Q: What does ML-r2SCAN+U give for SrCoTi₂O₆ [#31]?
A: The Debye temperature from the first moment of the phonon density of states is 656 K.

Task: estimate the ML-r2SCAN result for orthorhombic AgGaSe₂.
Answer: Debye temperature from the first moment of the phonon density of states 264 K

Q: What does ML-r2SCAN+rVV10 give for AgMnInSe₃ [#8]?
A: The Debye temperature from the first moment of the phonon density of states is 252 K.

Task: estimate the ML-r2SCAN result for Ni₃CaSe₄ [#38].
Answer: Debye temperature from the first moment of the phonon density of states 304 K

Task: estimate the ML-r2SCAN result for Ag₂CrO₄ [#121].
Answer: Debye temperature from the first moment of the phonon density of states 607 K

Q: What does ML-r2SCAN give for Ca₃Mg₃Ge₂N₂ [#221]?
A: The Debye temperature from the first moment of the phonon density of states is 449 K.

Q: What does ML-r2SCAN+rVV10 give for Nb₂Si₃B₂Se₈ [#216]?
A: The Debye temperature from the first moment of the phonon density of states is 499 K.

Task: estimate the ML-r2SCAN+U+rVV10 result for NH4Zn(HCO2)Cl2 [C2/c].
Answer: Debye temperature from the first moment of the phonon density of states 1845 K

Task: estimate the ML-r2SCAN result for NaCaN [Pnma].
Answer: Debye temperature from the first moment of the phonon density of states 478 K

Q: What does ML-r2SCAN+U give for BaCaOF₄ [#43]?
A: The Debye temperature from the first moment of the phonon density of states is 455 K.

Task: estimate the ML-r2SCAN result for AgAuGa₂O₄ [#187].
Answer: Debye temperature from the first moment of the phonon density of states 619 K

Task: estimate the ML-r2SCAN+rVV10 result for AgGeGaSe₃ [#8].
Answer: Debye temperature from the first moment of the phonon density of states 261 K